Estimated by a model fitted to DFT

bixbyite Y2O3, As-vacancy pair (As_{Y}–V_{Y}) / estimated HSE06 (remark: shallow levels aren't counted) / trap level Et − Ev (3−/5−): 5.07 eV
3C-SiC in F-43m, Ba-Sn pair (Ba_{C}–Sn_{C}) / ML-HSE06 (remark: shallow levels aren't counted) / trap level Et − Ev (2+/+): 0.89 eV